A fitted model's guesses for materials that may not exist (not calculations).

monoclinic Nb3O5F4 (C2/m)
functional: ML-r2SCAN+rVV10
shear modulus μ: 71 GPa

monoclinic Fr3InPH4Cl7 (P2_1/m)
functional: ML-r2SCAN+rVV10
shear modulus μ: 5.7 GPa